Estimated by a model fitted to DFT

{"formula": "P212121 Rb2S5(001) on Pnnm RuSb2(101)", "xc": "estimated r2SCAN+rVV10", "interface separation energy [J/m²]": 0.93}
{"formula": "L12 ThRh3(111)/cubic NaBr(100)", "xc": "estimated r2SCAN+rVV10", "remark": "this method failed a lab check: work of separation", "interface separation energy [J/m²]": 0.64}
{"formula": "GaSe(0001) [P63/mmc]/cubic AlP(111)B", "xc": "estimated r2SCAN+rVV10", "interface separation energy [J/m²]": 0.22}
{"formula": "tetragonal Ni3P(100)/cubic SrHg(100)", "xc": "estimated r2SCAN+rVV10", "interface separation energy [J/m²]": 2.44}